Surrogate-model predictions

compound, case, theory, remark, transition level above valence band (+4/+2) [eV]
zircon-type hafnium(IV) silicate, carbon-beryllium pair (C_O–Be_Hf), ML-estimated hybrid DFT (HSE06), shallow levels aren't counted, 1.85